| Crystal | Space group | Method | Result |
|---|---|---|---|
| Be2Si3O8 | C2/m, monoclinic | ML-r²SCAN | volume 8.16 Å3/atom |
| Mn6Ga2N | Fm-3m, cubic | ML-r²SCAN | Im ε_inter at ħω = 3 eV 12.3 |
| Ag2CdW2O8 | P-1, triclinic | ML-r²SCAN shifted to the HSE06 gap | optical constant n at 589 nm 2.27 |
| HfZr4As3 | Pmmm | ML-r²SCAN | 13 component of the elastic stiffness tensor in Voigt notation 90 GPa |